an ML model of a dielectric-dependent hybrid + spin-orbit coupling gives the Y₀.₅La₀.₅InO₃/LaScO₃ heterojunction on NdGaO₃(001) (remark: this method failed a lab check) a hole barrier from the first layer into the second of 0.16 eV. ML-hybrid DFT (HSE06) gives amorphous Si-O (46 at.% O, balance Si) (remark: a learned potential made the glass) a predicted gap without tail states of 3.49 eV. ML-r2SCAN+rVV10 gives Mg₂Si(110) (Fm3̄m) on SrBi₂O₄(100) (C2/m) (remark: this method failed a lab check) a work of separation of 0.61 J/m². ML-DFT (r2SCAN) predicts that Yb₄Mn₄Sn₇ (I4/mmm, no. 139) has a predicted band gap of 0.00 eV. ML-HSE06 + spin-orbit coupling predicts that the Ga₀.₈₁₂₅Al₀.₁₈₇₅N/In₀.₂₅Al₀.₄₃₇₅Ga₀.₃₁₂₅N heterojunction on GaN(0001) (remark: this method failed a lab check) has an electron barrier from the first layer into the second of -0.43 eV. ML-r2SCAN+rVV10 predicts that amorphous Si₃₅.₃Mg₂.₉Nb₂.₉O₁₅.₃N₄₃.₆ (remark: a learned potential made the glass) has a Young's modulus of 197 GPa. ML-hybrid DFT (HSE06) predicts that a H interstitial in SrSnS₃ (Pnma, no. 62) (remark: further charges may be stable) has a transition level above valence band (+1/0) of 1.61 eV. ML-r2SCAN+rVV10 gives a neutral missing Ba atom in KBaHfWO₆ (F4̄3m, no. 216) (Ba-rich growth conditions) a formation energy of 4.38 eV. ML-DFT (r2SCAN) predicts that a dilute Al solute in Pd (Fm-3m) has a heat of solution from its element of -2.68 eV. ML-r2SCAN+rVV10 predicts that BL TaI (remark: this method failed a lab check) has a work of separation of 0.307 J/m². ML-r2SCAN+rVV10 predicts that BL Pd(OH)₂ (remark: this method failed a lab check) has a work of separation of 0.729 J/m². an ML model of a dielectric-dependent hybrid + spin-orbit coupling predicts that the NaSb₀.₇₅Ta₀.₂₅O₃/YInO₃ heterojunction on SrZr₀.₂₅Ti₀.₇₅O₃(001) (remark: this method failed a lab check) has an electron barrier from the first layer into the second of 1.77 eV. ML-HSE06 + spin-orbit coupling gives the In₀.₀₆₂₅Ga₀.₉₃₇₅As₀.₈₁₂₅Sb₀.₁₈₇₅/Al₀.₃₁₂₅In₀.₆₈₇₅As heterojunction on GaAs(110) (remark: this method failed a lab check) a hole barrier from the first layer into the second of 0.20 eV. ML-DFT (r2SCAN) gives gold in aluminum at 800 K a free energy of segregation to grain boundaries of -0.43 eV. ML-DFT (r2SCAN) gives Ba2RuF8 (C2/m) an electron effective mass of 37 electron masses. ML-r2SCAN+rVV10 gives a Sr(111)/K-terminated KMgF₃(001) stack (remark: this method failed a lab check) a work of separation of 0.27 J/m².